{"compound": "Fd-3m Ge(110) on R-3m Ge4As2Te7(0001)", "method": "ML-r2SCAN+rVV10", "remark": "this method failed a lab check", "work of separation per unit area [J/m²]": 0.6}
{"compound": "ScIr₅Ga₂", "space_group": "P4/mmm, tetragonal", "method": "ML-r²SCAN", "shear modulus G [GPa]": 121}
{"compound": "non-crystalline Sn–Te–S (4 at.% Sn, 53 at.% Te and 43 at.% S)", "method": "ML-r2SCAN with HSE06's shift", "remark": "a learned potential made the glass; this method failed a lab check", "predicted band gap energy by the Tauc method [eV]": 0.6}
{"compound": "non-crystalline Al₀.₅₂Si₀.₃₈Ti₀.₁Ox", "method": "an ML model of a learned potential", "mass density (ρ) [g/cm3]": 2.6}